Estimated by a model fitted to DFT

α-Pt2Si (101) covered by bcc Na (111) by ML-predicted r2SCAN+rVV10 => work of separation 1.74 J/m²
hexagonal TlInS2 (0001) covered by cubic Co2MnSi (111) by ML-predicted r2SCAN+rVV10 (remark: this method failed a lab check: work of separation) => work of separation 1.22 J/m²
monoclinic Nb2Se (001) covered by δ-NbN (100) by ML-predicted r2SCAN+rVV10 => work of separation 1.31 J/m²
Pm-3m Fe4N(111) on Fm-3m YB12(111) by ML-predicted r2SCAN+rVV10 => work of separation 6.23 J/m²